Surrogate-model predictions

At the surrogate HSE06 level, Sn on B's site next to Ti on B's site in bulk hexagonal BN (remark: shallow levels aren't counted) shows a ε(0/-1) above the valence band maximum of 3.87 eV.
According to surrogate HSE06, the Ta_Ga-O_i pair in zinc-blende GaAs (remark: shallow levels aren't counted) has a transition level above valence band (+2/+1) of 0.63 eV.
At the surrogate HSE06 level, Ca on the Mg sublattice in the first coordination shell of the B-on-Mg substitution in periclase (MgO) (remark: shallow levels aren't counted) shows a transition level for +2/+1 relative to the VBM of 0.16 eV.
At the ML-estimated HSE06 level, a single N atom replacing Ga paired with the As_N substitutional defect at nearest-neighbour distance in wurtzite GaN (remark: shallow levels aren't counted) shows a +1/0 thermodynamic level (from VBM) of 1.66 eV.
According to ML-predicted HSE06, Ag on Si's site next to Ba on Si's site in beta-Si3N4 [P63/m] (remark: shallow levels aren't counted) has a -1/-2 level, VBM-referenced of 2.36 eV.
According to ML-HSE06, the Ba_Zr-Na_Zr complex in HfZrO4 [Pc] (an ordered alloy) (remark: shallow levels aren't counted) has a +1/0 thermodynamic level (from VBM) of 0.67 eV.
At the estimated HSE06 level, silver replacing a silicon atom next to substitutional nitrogen on the silicon sublattice in diamond cubic Si (remark: shallow levels aren't counted) shows a 0/-1 thermodynamic level (from VBM) of 0.68 eV.
According to estimated HSE06, the Hf_Si-Na_Si pair in α-quartz SiO2 [P3221] (remark: shallow levels aren't counted) has a transition level for 0/-1 relative to the VBM of 1.79 eV.
According to estimated HSE06, Lu occupying one Hf site and substitutional La on the Hf site on neighbouring sites in ferroelectric orthorhombic HfO2 (remark: shallow levels aren't counted) has a ε(0/-2) − E_V of 1.09 eV.
At the ML-HSE06 level, Te at a site normally held by O with Ni occupying one Cu site as its nearest neighbour in Cu2O [Pn-3m] (remark: shallow levels aren't counted) shows a 0/-1 level, VBM-referenced of 1.65 eV.
According to ML-HSE06, the Hf_Ge-Zn_Ge complex in α-quartz GeO2 [P3121] (remark: shallow levels aren't counted) has a 0/-1 level relative to the VBM of 2.16 eV.
According to estimated HSE06, the Ge_Zn-Sn_Zn complex in zinc-blende ZnSe [F-43m] (remark: shallow levels aren't counted) has a E(+4/+2) − E_VBM of 0.62 eV.
At the ML-estimated HSE06 level, Hf on W's site next to Ti on W's site in bulk 2H-WSe2 (remark: shallow levels aren't counted) shows a -2/-3 thermodynamic level (from VBM) of 1.19 eV.
According to ML-HSE06, substitutional La on the Al site next to Be on the Al sublattice in alpha-Al2O3 [R-3c] (remark: shallow levels aren't counted) has a ε(+1/0) − E_V of 1.2 eV.
At the surrogate HSE06 level, Mn at an interstitial site in the first coordination shell of one N atom in place of a host C atom in diamond (remark: shallow levels aren't counted) shows a transition level above valence band (+1/0) of 3.23 eV.
At the estimated HSE06 level, the Li-on-Si substitution paired with one N atom in an interstitial position at nearest-neighbour distance in zinc-blende SiGe (an ordered alloy) (remark: shallow levels aren't counted) shows a thermodynamic charge transition level (+1/0) from the valence band of 0.02 eV.